All results below come from a machine-learned surrogate that estimates what the named method would give; none is a calculation or measurement. Some random noise has been added.

Our ML-predicted HSE06 estimate of the pairwise binding energy for Mn at a site normally held by Zn with a single Ag interstitial as its nearest neighbour in ZnS (remark: all defects neutral) is 0.80 eV.
For substitutional Br on the O site as a nearest neighbour of an interstitial Fe atom in cuprite Cu2O (remark: all defects neutral), we find the ML-predicted HSE06 pair binding energy to be about 1.1 eV.
ML-predicted HSE06 | Mo at an interstitial site next to La occupying one Ga site in GaP | neutral-pair binding energy | about 1.0 eV
The ML-predicted HSE06 prediction for the neutral-state binding energy of one Ni atom in place of a host Sn atom and a single Br atom replacing O side by side in SnO2 (P42/mnm) is about 3.2 eV.
For the Ta_Ga substitutional defect and C occupying one Ga site on neighbouring sites in wurtzite GaN, the ML-predicted HSE06 pair dissociation energy (energy needed to split the neutral pair into isolated neutral defects) is 1.2 eV.
For H at a site normally held by O with one As atom in place of a host Si atom as its nearest neighbour in α-quartz SiO2, the binding energy (neutral pair relative to its separate neutral parts, positive if bound) at the ML-predicted HSE06 level of theory is 4.66 eV.
The ML-predicted HSE06 number for the neutral binding energy (referenced to the two isolated neutral defects, positive if pairing is favoured) of one As atom in place of a host O atom immediately neighbouring a single Bi atom replacing O in quartz-type GeO2 is 0.44 eV.
For the binding energy of a complex of Sn on the Ge sublattice and an interstitial Sc atom at nearest-neighbour separation in GeO2 (P42/mnm) (remark: all defects neutral), ML-predicted HSE06 yields 0.6 eV.
At the ML-predicted HSE06 level, the binding energy (neutral pair relative to its separate neutral parts, positive if bound) for the Cu interstitial adjacent to the vanadium interstitial in tetragonal SrTiO3 is about 0.4 eV.
The value we adopt for the ML-predicted HSE06 binding energy (drop in energy from two distant neutral defects to one neutral pair) of interstitial Cu and N on the P sublattice on neighbouring sites in InP (F-43m) is about 0.7 eV.
For a system consisting of interstitial Pt in the first coordination shell of a vacant Ga site in In0.5Ga0.5As, with In and Ga in alternate (001) planes (the real alloy is mostly random), the ML-predicted HSE06 binding energy (cost of moving the two defects far apart, all species neutral) is 2.8 eV.
If ML-predicted HSE06 is used for the nearest-neighbour configuration of Hf at an interstitial site and Pd at a site normally held by In in InGaAs2 (P-4m2) (remark: all defects neutral), the resulting binding energy is 1.31 eV.
